Properties predicted by machine learning for materials that may not exist.

amorphous Si₆₉Cu₂₄O₇ (2.358 g/cm3); ML-r²SCAN+rVV10 (remark: a learned potential made the glass); Young's modulus E 112 GPa
amorphous 70Ta₂O₅–18In₂O₃–12Ga₂O₃ (mol%); ML-r²SCAN+rVV10 (remark: a learned potential made the glass); Young's modulus E 94 GPa